Crystal	Theory	Remark	Result
Fm-3m NaF(100) on P63mc ZnS(0001)A [4H polytype], fit 2	ML-r2SCAN+rVV10 with HSE06 band edges	-	valence band lineup (NaF measured from ZnS) -2.53 eV
F-43m NbRuSb(110) on F-43m InAs(110)	ML-r2SCAN+rVV10 with HSE06 band edges	-	valence band lineup (NbRuSb measured from InAs) 0.48 eV
cubic InAs (110)/orthorhombic LaGaO3 (110) stack	ML-r2SCAN+rVV10 with HSE06 band edges	-	valence band lineup (InAs measured from LaGaO3) 2.95 eV
cubic LiCl (100)/cubic KBr (100) stack	ML-r2SCAN+rVV10 with HSE06 band edges	-	valence band lineup (LiCl measured from KBr) -0.89 eV
C2/m AlWO4(20-1) on P63mc CdS(0001)A	ML-r2SCAN+rVV10 with HSE06 band edges	-	valence band lineup (AlWO4 measured from CdS) -0.76 eV
Fm-3m BaSe(100) on Pnma LaInO3(100)	ML-r2SCAN+rVV10 with HSE06 band edges	-	valence band lineup (BaSe measured from LaInO3) 1.51 eV
cubic Cu3VS4 (110)/hexagonal GaN (11-20) stack, fit 2	ML-r2SCAN+rVV10 with HSE06 band edges	-	valence band lineup (Cu3VS4 measured from GaN) 0.90 eV
cubic Xe (111)/tetragonal AuBr (001) stack, fit 2	ML-r2SCAN+rVV10 with HSE06 band edges	-	valence band lineup (Xe measured from AuBr) -2.32 eV
cubic K2S (110)/tetragonal SnO2 (100) stack	ML-r2SCAN+rVV10 with HSE06 band edges	-	valence band lineup (K2S measured from SnO2) 1.68 eV
hexagonal CdS (10-10)/monoclinic V2Se9 (110) stack	ML-r2SCAN+rVV10 with HSE06 band edges	-	valence band lineup (CdS measured from V2Se9) -0.73 eV
tetragonal CdGeAs2 (100)/hexagonal AlN (10-10) stack	ML-r2SCAN+rVV10 with HSE06 band edges	-	valence band lineup (CdGeAs2 measured from AlN) 2.59 eV
tetragonal SnO2 (101)/tetragonal AlInP2 (112) [zincblende (110)] stack	ML-r2SCAN+rVV10 with HSE06 band edges	-	valence band lineup (SnO2 measured from AlInP2) -2.30 eV
cubic CrN (100)/tetragonal LaOBr (001) stack	ML-r2SCAN+rVV10 with HSE06 band edges	-	valence band lineup (CrN measured from LaOBr) 3.26 eV
tetragonal BaTe2 (112)/tetragonal CaO2 (001) stack	ML-r2SCAN+rVV10 with HSE06 band edges	-	valence band lineup (BaTe2 measured from CaO2) 2.74 eV
orthorhombic Sb2Se3 (100)/tetragonal Cu2ZnGeS4 (110) stack	ML-r2SCAN+rVV10 with HSE06 band edges	-	valence band lineup (Sb2Se3 measured from Cu2ZnGeS4) -0.14 eV
rhombohedral LiRhO2 (10-14)/cubic CdSe (110) stack	ML-r2SCAN+rVV10 with HSE06 band edges	-	valence band lineup (LiRhO2 measured from CdSe) 0.12 eV
trigonal SrMg2Bi2 (0001)/hexagonal ZnO (10-10) stack	ML-r2SCAN+rVV10 with HSE06 band edges	-	valence band lineup (SrMg2Bi2 measured from ZnO) 2.86 eV
orthorhombic MgTe2O5 (110)/hexagonal MoTe2 (0001) stack	ML-r2SCAN+rVV10 with HSE06 band edges	-	valence band lineup (MgTe2O5 measured from MoTe2) -0.83 eV
cubic NaCl (100)/orthorhombic LaBO3 (101) stack	ML-r2SCAN+rVV10 with HSE06 band edges	-	valence band lineup (NaCl measured from LaBO3) -0.37 eV
Fm-3m RbF(100) on Cc Cu2GeSe3(010)	ML-r2SCAN+rVV10 with HSE06 band edges	-	valence band lineup (RbF measured from Cu2GeSe3) -3.26 eV
orthorhombic GeSe (100)/orthorhombic CaSc2O4 (001) stack	ML-r2SCAN+rVV10 with HSE06 band edges	-	valence band lineup (GeSe measured from CaSc2O4) 2.74 eV
cubic Li2S (111)/orthorhombic BaZnOS (010) stack	ML-r2SCAN+rVV10 with HSE06 band edges	-	valence band lineup (Li2S measured from BaZnOS) 0.61 eV
Fm-3m Mg2Si(111) on Pnma GeS(100)	ML-r2SCAN+rVV10 with HSE06 band edges	-	valence band lineup (Mg2Si measured from GeS) 0.85 eV
cubic Li2O (111)/orthorhombic CsCuO (010) stack, fit 4	ML-r2SCAN+rVV10 with HSE06 band edges	-	valence band lineup (Li2O measured from CsCuO) -0.89 eV
I-42d AgGaTe2(101) on Fm-3m CaS(100), fit 2	ML-r2SCAN+rVV10 with HSE06 band edges	-	valence band lineup (AgGaTe2 measured from CaS) 1.08 eV
tetragonal GeO2 (110)/orthorhombic BaSiO3 (001) stack	ML-r2SCAN+rVV10 with HSE06 band edges	-	valence band lineup (GeO2 measured from BaSiO3) -0.16 eV
hexagonal InN (10-10)/cubic CaF2 (110) stack, fit 3	ML-r2SCAN+rVV10 with HSE06 band edges	-	valence band lineup (InN measured from CaF2) 4.29 eV
tetragonal MgF2 (110)/rhombohedral MnTiO3 (01-12) stack	ML-r2SCAN+rVV10 with HSE06 band edges	-	valence band lineup (MgF2 measured from MnTiO3) -4.39 eV
tetragonal Cu2CdGeTe4 (110)/O (10-10) (P3_121) stack	ML-r2SCAN+rVV10 with HSE06 band edges	-	valence band lineup (Cu2CdGeTe4 measured from O) 2.10 eV
cubic KF (100)/orthorhombic K2SO4 (001) stack	ML-r2SCAN+rVV10 with HSE06 band edges	-	valence band lineup (KF measured from K2SO4) -1.23 eV
R-3m KNdS2(0001) on Pnma NdGaO3(100)	ML-r2SCAN+rVV10 with HSE06 band edges	4f levels left out	valence band lineup (KNdS2 measured from NdGaO3) 4.06 eV
F-43m InP(110) on F-43m CdTe(110)	ML-r2SCAN+rVV10 with HSE06 band edges	-	valence band lineup (InP measured from CdTe) -0.05 eV